Neural-network predictions (not calculations):

compound  symmetry  method  remark  result
ZnTe (110) contacted by Nb3Sb  -  ML-r²SCAN with HSE06 band edges  this method failed a lab check  electron barrier 1.16 eV
BaCuTeO  #2  ML-DFT (r2SCAN)  -  shear modulus 16.2 GPa